Output of a DFT surrogate for materials that may not exist

| Formula | Symmetry | Method | Gravimetric heat capacity at constant volume (298 K) [J/(g K)] |
|---|---|---|---|
| BaSb4O11 | P6322 | ML-DFT-r2SCAN | 0.368 |
| Ni3RuPt3Rh | Ama2 | ML-DFT-r2SCAN | 0.197 |
| Li2Co3V2O8(OH)2 | C2/m | ML-r2SCAN+U | 0.739 |
| SrHfSiGeS7 | P21/c | ML-r2SCAN+rVV10 | 0.412 |
| IrP2 | P2_1/c | ML-DFT-r2SCAN | 0.242 |
| Ba2Rh2O5 | Pbam | ML-DFT-r2SCAN | 0.333 |
| EuCr4Se7 | Fm-3c | ML-DFT-r2SCAN | 0.312 |
| AlPd2In | Fm-3m | ML-DFT-r2SCAN | 0.268 |
| PtAs2Te2O2 | C2/m | ML-r2SCAN+rVV10 | 0.251 |
| Ba2Gd2O5 | Fm-3 | ML-DFT-r2SCAN | 0.293 |
| AlGaIrO6 | P-31c | ML-DFT-r2SCAN | 0.407 |
| Ac2Se2S | R3m | ML-r2SCAN+rVV10 | 0.194 |